HfW₂/AlGaN₂(0001) by ML-r²SCAN => interface energy -0.81 J/m²